Estimates, from a fitted model

ML-estimated thermal conductivity k [W/(m K)]:
C2/m As2Na | 1.33
Cd2Sn1.96Sc0.04AsP3 | 3.59
BeEr2GeSb2As2 | 3.08
CdGePAs | 4.43
Ni2Co2HfGe3 | 7.9
I4/m SrCu8Sn4 | 35.0
Mg2Ge0.91Si0.09 | 4.34
Cu3NbS1.41Se2.59 | 2.64
Ga5Tm3O12 | 7.0
Zn3GeTe4P6 | 2.24
Mg2In0.21Ge0.79 | 4.61
CdTm2Te4 | 1.25
Sc0.01Al0.99N | 73
SrMgCo4 | 14.3
Cd4DyB3O10 | 2.18
Al5AgSe8 | 1.46
SnCu2 | 90
YNdO3 | 2.53
Al3AsLi15NaO15 | 2.87
ZrHgTe3 | 0.73
SmNaTe2 | 1.60
Sr4SiI6O21 | 0.94
Mo2TiSe4 | 1.59
NdAgTe2 | 0.89
K0.1Cs0.9Ag5Te3 | 0.174
C2/m Ti2PdS6 | 9.7
Eu2Si2O7 | 4.99
AgIrP | 12.3
SbAs3Se4H6 | 1.16
Zn2O | 8.3
K5SeO5H | 0.96
RbSbP2O8 | 3.46